At the ML-r2SCAN with hybrid band edges level, amorphous Hf0.5Sc0.5O1.5N0.17 on 4H-SiC (remark: a learned potential made the glass; this method failed a lab check) shows a CBO (barrier for electrons) of 0.49 eV.
At the ML-r2SCAN with hybrid band edges level, amorphous Sn0.9Ta0.1O2.05 on InP (remark: a learned potential made the glass; this method failed a lab check) shows a CBO (barrier for electrons) of -0.34 eV.
At the ML-r2SCAN with hybrid band edges, after melting in r2SCAN level, amorphous Tb2O3 on Ge (remark: this method failed a lab check; 4f levels left out) shows a CBO (barrier for electrons) of 2.35 eV.
According to ML-r2SCAN with hybrid band edges, InAlAs$_2$ covered by amorphous Si$_{0.9}$Dy$_{0.1}$O$_{1.95}$ (remark: a learned potential made the glass; this method failed a lab check; 4f levels left out) has a CBO (barrier for electrons) of 3.18 eV.
At the ML-r2SCAN with hybrid band edges level, GaN covered by amorphous Hf$_{0.9}$Be$_{0.1}$O$_{1.9}$ (remark: a learned potential made the glass; this method failed a lab check) shows a CBO (barrier for electrons) of 1.93 eV.
At the ML-r2SCAN with hybrid band edges level, ML MoSe$_2$ covered by amorphous Si$_{0.7}$La$_{0.3}$O$_{1.85}$ (remark: a learned potential made the glass; this method failed a lab check) shows a CBO (barrier for electrons) of 2.60 eV.
According to ML-r2SCAN with hybrid band edges, amorphous ErInO3 on GaN (remark: a learned potential made the glass; this method failed a lab check; 4f levels left out) has a CBO (barrier for electrons) of -0.55 eV.
At the ML-r2SCAN with hybrid band edges level, ML WSe$_2$ covered by amorphous SiO$_{1.45}$N$_{0.36}$ (remark: a learned potential made the glass; this method failed a lab check) shows a CBO (barrier for electrons) of 2.05 eV.
At the ML-r2SCAN with hybrid band edges level, amorphous Ca0.8Hf0.2O1.2 on GaSb (remark: a learned potential made the glass; this method failed a lab check) shows a CBO (barrier for electrons) of 1.93 eV.
According to ML-r2SCAN with hybrid band edges, ML WS$_2$ covered by amorphous La$_{0.7}$Be$_{0.3}$O$_{1.35}$ (remark: a learned potential made the glass; this method failed a lab check) has a CBO (barrier for electrons) of 3.50 eV.
At the ML-r2SCAN with hybrid band edges level, ML WSe$_2$ covered by amorphous Al$_{0.9}$Hf$_{0.1}$O$_{1.33}$N$_{0.15}$ (remark: a learned potential made the glass; this method failed a lab check) shows a CBO (barrier for electrons) of 1.38 eV.
At the ML-r2SCAN with hybrid band edges level, GaN covered by amorphous Hf$_{0.8}$Zr$_{0.2}$O$_2$ (remark: a learned potential made the glass; this method failed a lab check) shows a CBO (barrier for electrons) of 1.74 eV.
According to ML-r2SCAN with hybrid band edges, 4H-SiC covered by amorphous Ge$_{0.9}$Ti$_{0.1}$O$_{1.22}$N$_{0.52}$ (remark: a learned potential made the glass; this method failed a lab check) has a CBO (barrier for electrons) of -0.03 eV.
At the ML-r2SCAN with hybrid band edges level, Si$_3$Ge covered by amorphous AlPO$_4$ (remark: a learned potential made the glass; this method failed a lab check) shows a CBO (barrier for electrons) of 3.38 eV.
At the ML-r2SCAN with hybrid band edges level, Ge covered by amorphous LaLuO$_3$ (remark: a learned potential made the glass; this method failed a lab check) shows a CBO (barrier for electrons) of 2.82 eV.
At the ML-r2SCAN with hybrid band edges level, 4H-SiC covered by amorphous Ti$_{0.8}$Nd$_{0.2}$O$_{1.9}$ (remark: a learned potential made the glass; this method failed a lab check; 4f levels left out) shows a CBO (barrier for electrons) of -0.37 eV.